Estimated by a model fitted to DFT

With ML-r2SCAN+rVV10, we obtain for LaMg3 (100) [Fm-3m] with a Tc (10-10) [P6_3/mmc] overlayer a W_sep of 2.86 J/m².

Calculations on LaZn (100) [Pm-3m] with a HfB12 (100) [Fm-3m] overlayer with ML-r2SCAN+rVV10 yield a W_sep of 3.75 J/m².